Predictions of a model fitted to DFT for real and hypothetical materials (not first-principles results):

Formula & Symmetry & Case & Functional & Remark & Result \\
\hline
K2U3O8(SeO3)2 & P-1 & - & ML-HSE & - & predicted E$_g$ 3.98 eV \\
orthorhombic SrP$_3$ & No. 36 & at 300 kelvin & ML-r2SCAN+rVV10 & - & isotopically pure lattice thermal conductivity 2.01 W/m·K \\
Al$_{0.5}$Si$_{0.5}$N$_{1.17}$/AlGaAs$_2$ interface & - & - & ML-r2SCAN with hybrid band edges & a learned potential made the glass; this method failed a lab check & electron barrier from the semiconductor into the insulator 1.09 eV \\
Ir (001) in contact with RhSi (001) & - & - & ML-r2SCAN+rVV10 & this method failed a lab check & interface separation energy 4.62 J m⁻² \\
tetragonal VNi$_{12}$CuAg$_2$(112) surface & No. 123 & - & ML-r²SCAN & - & E$_{vac}$ − E$_F$ 4.82 eV \\
amorphous Si77Al11Sc9Mg3 oxide & - & - & an ML model of a learned potential & - & volumetric mass density 2.34 g/cm^3 \\
monoclinic ZnH$_4$C$_4$O$_4$ & No. 15 & - & ML-r²SCAN & - & K$_0$ 17.9 GPa \\
triclinic C$_{18}$H$_{14}$N$_4$O$_3$(02$\bar{1}$) surface & No. 2 & - & ML-r2SCAN+rVV10 & - & VBM depth below vacuum 5.42 eV \\
rhombohedral SrGe(BO$_3$)$_2$(10$\bar{1}$4) surface & No. 148 & - & ML-r²SCAN & - & surface energy γ 0.74 J m⁻² \\
tetragonal ordered RbNaTe$_{0.5}$Se$_{0.5}$ & No. 99 & diffusion of interstitial Te, ion charge: 2, path: the easiest & ML-HSE06 on a learned potential's paths & - & migration barrier 0.37 eV \\
Co (0001) in contact with TiO2-terminated BaTiO$_3$ (001) & - & - & ML-r2SCAN+rVV10 with HSE06 band edges & - & n-type SBH 0.11 eV \\
layered LiNbO$_2$ (0001)/tetragonal Ga$_2$AsP (100) [zincblende (110)] stack & - & - & ML-r2SCAN+rVV10 with HSE06 band edges & - & hole barrier from the film into the substrate 1.07 eV \\
cubic Sr$_2$BNbO$_6$ & No. 225 & - & ML-HSE & - & predicted E$_g$ 3.92 eV \\
In (101) in contact with BaO (110) & - & - & ML-r2SCAN+rVV10 with HSE06 band edges & - & n-type SBH 0.39 eV \\
orthorhombic Ag$_5$Se & No. 65 & - & ML-r²SCAN & - & K$_0$ 87 GPa \\
triclinic Ge$_5$Te$_4$MoAu & No. 1 & - & ML-r²SCAN & - & bulk resistivity at room temperature 117 μΩ-cm \\